| Formula | Space group | Functional | Density [g/cc] |
|---|---|---|---|
| Hf4ZrC2 | Cmcm | ML-r2SCAN+rVV10 | 11.6 |
| CoH6Li3 | #62 | ML-r2SCAN | 2.06 |
| Zr4NbZnAgTlB8 | P3m1 | ML-PBEsol | 7.81 |
| At3Cl3InLiNa2 | #186 | ML-r2SCAN+rVV10 | 4.73 |